# Properties predicted by machine learning for real and hypothetical materials (not simulated directly)

ML-r2SCAN run on trigonal ErMgGa2B2RuPt2(10-11) surface (P-3m1, no. 164) finished: surface energy = 1.55 J/m^2
ML-r2SCAN run on orthorhombic Sc8FeIn2 (Immm, no. 71) finished: G = 37.7 GPa
ML-HSE06 run on rhombohedral ScNbN2(11-20) surface (R3m, no. 160), from the bulk band edges finished: ionization energy = 3.49 eV
ML-HSE06 run on CsClF (I4/mmm) finished: high-frequency dielectric constant ε∞ = 2.56
ML-r²SCAN on a learned potential's paths run on tetragonal Ca2Co4Ge3P (P4mm, no. 99), Ca_i diffusion, path: the easiest finished: migration energy barrier = 0.55 eV
ML-HSE06 + spin-orbit coupling run on In0.625Al0.375As0.5Sb0.5/InSb0.1875As0.8125 interface, coherently strained to (110)-oriented Al0.875Ga0.125Sb (remark: this method failed a lab check) finished: barrier height for electrons going from In0.625Al0.375As0.5Sb0.5 to InAs0.8125Sb0.1875 = -0.68 eV
ML-HSE06 + spin-orbit coupling run on Zn0.875Mg0.125S0.4375Se0.5625/Si0.46875Ge0.5Sn0.03125 interface, coherently strained to (110)-oriented Ge (remark: this method failed a lab check) finished: barrier height for electrons going from Zn0.875Mg0.125S0.4375Se0.5625 to Si0.46875Ge0.5Sn0.03125 = -0.09 eV
ML-r²SCAN+rVV10 run on monolayer PdS2 on Tl(0001) finished: work per unit area to rigidly separate the interface = 0.52 J/m^2
ML-r²SCAN+U run on CdNiP4O12 (C2/c), at 300 K finished: lattice thermal conductivity κl in the absence of isotopic disorder = 1.50 W/(m·K)
ML-HSE06 run on Zr26TiO54 (Fm-3m), (110) surface, from the bulk band edges finished: ionization energy = 6.47 eV
ML-r²SCAN with HSE06 band edges run on AlGaN2(0001)/TiSi2 interface (remark: this method failed a lab check) finished: Schottky barrier Φn = 1.37 eV
ML-r2SCAN run on Pa2N (P-3m1), (10-12) surface finished: surface energy = 1.60 J/m^2
ML-r²SCAN with hybrid band edges run on Ga2AsP/a-Hf0.8Si0.2O2 interface (remark: a learned potential made the glass; this method failed a lab check) finished: electron tunneling barrier = 1.98 eV
ML-r²SCAN+rVV10 run on BL MnPO4 (remark: this method failed a lab check) finished: work of adhesion (Wad) = 0.372 J/m^2
ML-r²SCAN+U run on orthorhombic Ga3CrO6 (Amm2, no. 38) finished: E_form = -2.19 eV per atom
ML-r2SCAN run on Nb2TiBiN (P4/mmm) finished: ħω_p = 3.89 eV
ML-r2SCAN run on trigonal Li4AgCl5 (P3m1, no. 156) finished: hole effective mass mh* = 2.80 m_0
ML-r2SCAN run on hexagonal Mg3Pt3Au2Si(11-20) surface (P-62m, no. 189) finished: WF = 4.25 eV
ML-r²SCAN with HSE06's shift run on non-crystalline In0.48Zn0.22W0.19Sn0.11O1.73 (remark: a learned potential made the glass; this method failed a lab check) finished: predicted optical band gap (Tauc) = 3.22 eV
ML-r²SCAN+rVV10 run on rhombohedral Sb(0001)/perovskite YScO3(001) junction (remark: this method failed a lab check) finished: ideal work of separation (W_sep) = 0.41 J/m^2
ML-r2SCAN run on trigonal Mn2Cr5SbO12(10-10) surface (P-3m1, no. 164) finished: ionization energy = 4.75 eV
ML-r²SCAN with HSE06 band edges run on GaAs(100)/PtAl2 interface (remark: this method failed a lab check) finished: Schottky barrier Φn = 0.72 eV
ML-r²SCAN+rVV10 run on amorphous Hf72Si15Zr10Al3 oxide (remark: a learned potential made the glass) finished: elastic modulus = 135 GPa
ML-r²SCAN with HSE06 band edges run on O-terminated diamond(100)/V3Ir interface (remark: this method failed a lab check) finished: Schottky barrier Φn = 3.08 eV